1. junction between Ge0.96875Si0.03125 and Sn (substrate: InP(001)): ML-HSE06 + spin-orbit coupling (remark: this method failed a lab check) valence-band edge of Si0.03125Ge0.96875 above that of Sn 0.17 eV
2. Cmcm HfGe2(010) on Fm-3m LiF(100): ML-r²SCAN+rVV10 with HSE06 band edges (remark: this method failed a lab check) electron Schottky barrier 4.35 eV